compound & space group & system & functional & remark & result \\
\hline
Bi₂AsS₂ & C2/m, No. 12 & substitutional F on the S site & ML-r2SCAN+rVV10 with HSE06 band edges & further charges may be stable & (-1/0) charge transition level above the VBM 0.6 eV \\
Sn₈PtSr₇O₂₄ & P4/mmm, No. 123 & neutral Sn vacancy, μ_Sn at the Sn-rich limit & ML-DFT (r2SCAN) & - & ΔEf 6.0 eV \\